Estimates for ideal, clean interfaces

When Ba3SnO(111) on top of cadmium fluoride (111) is calculated with ML-estimated r2SCAN+rVV10 (remark: this method failed a lab check: work of separation), the work of separation per unit area is 2.18 J m⁻².
When manganese aluminum (201) on top of tungsten carbide (11-20) is calculated with ML-estimated r2SCAN+rVV10, the work of separation per unit area is 3.82 J m⁻².